Estimated by a model fitted to DFT

With ML-estimated r2SCAN+rVV10, we obtain for the NbGe2(0001)/PbSe(111) interface (remark: this method failed a lab check: work of separation) an ideal work of separation of 1 J/m².
With ML-estimated r2SCAN+rVV10, we obtain for the Ac(110)/LaFeO3(100) interface (remark: this method failed a lab check: work of separation) an ideal work of separation of 1.69 J/m².
Calculations on Cmcm Nb2B3(010) on Pm-3m VRh3(100) with ML-estimated r2SCAN+rVV10 yield an ideal work of separation of 4.71 J/m².
With ML-estimated r2SCAN+rVV10, we obtain for the VN(100)/V2AlC(0001) interface an ideal work of separation of 4.11 J/m².
With ML-estimated r2SCAN+rVV10, we obtain for F-43m InP(110) on C2/m Ga4GeO8(001) an ideal work of separation of 0.64 J/m².
Calculations on zinc blende-type BN(110) with a Zr(0001) overlayer with ML-estimated r2SCAN+rVV10 (remark: this method failed its lab check) yield an ideal work of separation of 2.7 J/m².
With ML-estimated r2SCAN+rVV10, we obtain for NiSi(011) with a Sr(111) overlayer (remark: this method has passed no lab check, and failed one on pairs that react) an ideal work of separation of 2.23 J/m².